ML estimates for known or invented materials (not calculations):

ML-r2SCAN+U predicts that Ba2CaYCo8O14 (P1) has a formation energy of -1.93 eV/atom.
ML-r2SCAN+rVV10 gives a neutral Se vacancy defect (VSe) in Ra3Sn2Si2Se (I4cm) (Se-rich) an energy of formation of 4.66 eV.